Estimates for ideal, clean interfaces

1. P63/mmc Tc(0001) on Fm-3m HfB12(110): surrogate r²SCAN+rVV10 work of separation W_sep 5.64 J/m2
2. Ta2Se (001) on a TiO2 (100) [P42/mnm] substrate: surrogate r²SCAN+rVV10 (remark: this method failed a lab check: work of separation) work of separation W_sep 0.36 J/m2
3. HfMo2 (111) on an α-W (110) substrate: surrogate r²SCAN+rVV10 work of separation W_sep 6.13 J/m2
4. MgAg (100) on an AuBr (001) substrate: surrogate r²SCAN+rVV10 (remark: this method failed a lab check: work of separation) work of separation W_sep 1.21 J/m2
5. Cmcm SrSn(111) on P42/mnm SnO2(110): surrogate r²SCAN+rVV10 (remark: this method failed a lab check: work of separation) work of separation W_sep 1.74 J/m2
6. Ti3InN (111) on a CuAl (001) substrate: surrogate r²SCAN+rVV10 work of separation W_sep 3.07 J/m2
7. Zr (0001) on an O-terminated PtCoO2 (0001) substrate: surrogate r²SCAN+rVV10 (remark: this method has passed no lab check, and failed one on pairs that react) work of separation W_sep 5.87 J/m2
8. Al (110) on a MgPd (110) substrate: surrogate r²SCAN+rVV10 work of separation W_sep 2.26 J/m2
9. BaZnF4 (110) on a RbTbSe2 (0001) substrate: surrogate r²SCAN+rVV10 work of separation W_sep 0.54 J/m2
10. La2BiO2 (101) on a BaZnOS (011) substrate: surrogate r²SCAN+rVV10 (remark: this method failed a lab check: work of separation) work of separation W_sep 1.16 J/m2
11. CoAl (110) on a LaAlO3 (11−20) substrate: surrogate r²SCAN+rVV10 (remark: this method failed a lab check: a work of adhesion's change between two substrates) work of separation W_sep 1.33 J/m2
12. Pm-3n Nb3Au(110) on Fm-3m Pt(111): surrogate r²SCAN+rVV10 work of separation W_sep 5.73 J/m2
13. Rb2TeCl6 (100) on a RuIn3 (001) substrate: surrogate r²SCAN+rVV10 work of separation W_sep 0.34 J/m2
14. NiSi2 (111) on a LiZnN (100) substrate: surrogate r²SCAN+rVV10 (remark: this method failed a lab check: work of separation) work of separation W_sep 1.15 J/m2
15. Pt (100) on a TiAl3 (101) substrate: surrogate r²SCAN+rVV10 work of separation W_sep 5.25 J/m2
16. Nb5Si3 (110) on a RbI (110) substrate: surrogate r²SCAN+rVV10 (remark: this method failed a lab check: work of separation) work of separation W_sep 0.97 J/m2
17. Pnma Nb2C(201) on P6/mmm VB2(10-12): surrogate r²SCAN+rVV10 work of separation W_sep 4.34 J/m2
18. K2Se (110) on an AlGaAs2 (001) [zincblende (100)] substrate: surrogate r²SCAN+rVV10 work of separation W_sep 0.69 J/m2
19. Ag2F (01-11) on a NbP (103) substrate: surrogate r²SCAN+rVV10 work of separation W_sep 1.45 J/m2
20. TiB2 (0001) on a Rb2PtS2 (001) substrate: surrogate r²SCAN+rVV10 (remark: this method failed a lab check: work of separation) work of separation W_sep 0.74 J/m2
21. Pd (111) on a Sr3BiN (110) substrate: surrogate r²SCAN+rVV10 (remark: this method failed a lab check: work of separation) work of separation W_sep 1.52 J/m2
22. ScPt3 (111) on a trigonal GeO2 (10-10) substrate: surrogate r²SCAN+rVV10 (remark: this method failed a lab check: work of separation) work of separation W_sep 3.06 J/m2
23. Pb (001) on a LiTaO3 (10−10) substrate: surrogate r²SCAN+rVV10 (remark: this method failed a lab check: a work of adhesion's change between two substrates) work of separation W_sep 0.38 J/m2
24. Ni (111) on a Nb2C (01−12) substrate: surrogate r²SCAN+rVV10 (remark: this method has passed no lab check, and failed one on pairs that react) work of separation W_sep 3.77 J/m2
25. SrTl (100) on a KMgF3 (100) substrate: surrogate r²SCAN+rVV10 (remark: this method failed a lab check: work of separation) work of separation W_sep 1.06 J/m2
26. VRh3 (111) on a Li2O (111) substrate: surrogate r²SCAN+rVV10 (remark: this method failed a lab check: work of separation) work of separation W_sep 0.86 J/m2
27. P-6m2 WC(10-11) on P63/mmc Zr(10-10): surrogate r²SCAN+rVV10 work of separation W_sep 4.65 J/m2
28. WB2 (0001) on a NiSi2 (111) substrate: surrogate r²SCAN+rVV10 work of separation W_sep 3.94 J/m2
29. VNi3 (112) on a V6C5 (0001) substrate: surrogate r²SCAN+rVV10 work of separation W_sep 5.64 J/m2
30. Cd (0001) on a hexagonal MoTe2 (0001) substrate: surrogate r²SCAN+rVV10 (remark: this method failed a lab check: work of separation) work of separation W_sep 0.5 J/m2
31. Hf2Ge (101) on a SrGa4 (103) substrate: surrogate r²SCAN+rVV10 work of separation W_sep 2.17 J/m2
32. SrGd2O4 (001) on a MgI2 (0001) substrate: surrogate r²SCAN+rVV10 work of separation W_sep 0.23 J/m2